Machine-learning estimates, not calculations

formula	space group	system	method	result
θ-Al2O3	C2/m	C on Al's site next to interstitial F	ML-predicted HSE06	binding energy (positive if they attract) (C_Al(-1) + F_i(-1) → C_Al–F_i(-2)) 0.39 eV
monoclinic zirconium(IV) oxide	P2_1/c	complex of Mg replacing Zr and Ca replacing Zr (Mg_Zr–Ca_Zr)	ML-predicted HSE06	binding energy (positive if they attract) (Ca_Zr(0) + Mg_Zr(0) → Ca_Zr–Mg_Zr(0)) 0.97 eV
monoclinic hafnium(IV) oxide	-	complex of a F interstitial and Li replacing Hf (F_i–Li_Hf)	ML-HSE06	binding energy (positive if they attract) (between neutral defects) 0.63 eV
MgO	Fm-3m	Fe on Mg's site next to Zn on Mg's site	ML-HSE06	binding energy (positive if they attract) (between neutral defects) 0.16 eV